We used a machine-learned model to estimate what the named method would give for every value below; these are not calculations or measurements. Some random noise has been added.

In the case of PtGa2 on Si (111) with the tellurium-on-Si substitution at the interface (remark: an idealized interface), the segregation energy from ML-estimated DFT (r2SCAN) is -2.38 eV.
Note that the ML-estimated DFT (r2SCAN) dopant segregation energy (best interface site relative to the semiconductor interior, negative if the interface is preferred) for a substitutional tellurium atom located at the Ge (110)/TiSi boundary (remark: an idealized interface) is -2.9 eV.
Estimated segregation energy (energy change on moving the dopant from inside the semiconductor to its most stable interface site) for sulfur on a host lattice site in the interfacial region of WSi2/SiGe (001) (remark: an idealized interface) (ML-estimated DFT (r2SCAN)): -2.2 eV.
Estimated dopant segregation energy (positive if the dopant prefers the semiconductor interior to every interface site) for the YSi/Ge (001) heterointerface hosting substitutional zinc (remark: an idealized interface) (ML-estimated DFT (r2SCAN)): -1.2 eV.
If ML-estimated DFT (r2SCAN) is used for the S_Si substitutional defect where Ti2Cu3 (relaxed from COD 1525232) meets Si (110) (remark: an idealized interface), the resulting dopant segregation energy (best interface site relative to the semiconductor interior, negative if the interface is preferred) is -3.1 eV.
Q: What is the ML-estimated DFT (r2SCAN) dopant segregation energy for interstitial nitrogen at an interface site in the Pb (fcc)/Si (111) stack (remark: an idealized interface)? A: -0.5 eV.
The ML-estimated DFT (r2SCAN) value of the interface segregation energy for the HfRu/Si (110) heterointerface hosting the sulfur interstitial (remark: an idealized interface) is -3.6 eV.
Going by ML-estimated DFT (r2SCAN), the segregation energy per dopant atom for a substitutional phosphorus atom at the plane of contact between ScZn12 and Si (111) (remark: an idealized interface) should be -0.6 eV.
Property: energy of segregation (dopant at the optimal interface site minus dopant in the semiconductor); system: an interstitial scandium atom at an interface site in the PdGe/Si (111) stack (remark: an idealized interface); ML-estimated DFT (r2SCAN) value: -1.8 eV.
The ML-estimated DFT (r2SCAN) functional places the segregation energy (dopant energy at the best interface site minus that inside the semiconductor) for a single lithium interstitial at the plane of contact between Zr5Ge3 and Si (111) (remark: an idealized interface) at -1.2 eV.
The ML-estimated DFT (r2SCAN) functional places the dopant segregation energy for an interface between Ta and SiGe (110) containing beryllium at a site normally held by Si (remark: an idealized interface) at about -1.4 eV.
Checked the ML-estimated DFT (r2SCAN) segregation energy (energy change on moving the dopant from inside the semiconductor to its most stable interface site) for carbon on the Si sublattice at the interface of Sn on Si (110) (remark: an idealized interface) and got -0.53 eV.
For magnesium substituting for Si at an interface site in the amorphous Zr0.7La0.3O1.85/Si (001) stack (remark: an idealized interface; a learned potential made the glass), ML-estimated DFT (r2SCAN) gives the segregation energy (energy change on moving the dopant from inside the semiconductor to its most stable interface site) as -1.52 eV.
Using ML-estimated DFT (r2SCAN), we find that the interfacial segregation energy for the Ag_i defect at the Si (110) face beneath a layer of WGe2 (remark: an idealized interface) is about -1.8 eV.
In ML-estimated DFT (r2SCAN), the bulk-to-interface transfer energy (dopant energy at the best interface site minus that in the semiconductor) associated with phosphorus at a site normally held by Si sitting between the RhSn (relaxed from COD 1538742) film and the Si (111) surface (remark: an idealized interface) is -1.0 eV.
Property: interfacial segregation energy (energy at the preferred interface site, taking the semiconductor interior as zero); system: a substitutional magnesium atom at an interface site in the ScSi (CrB type)/Si (111) stack (remark: an idealized interface); ML-estimated DFT (r2SCAN) value: -2.1 eV.
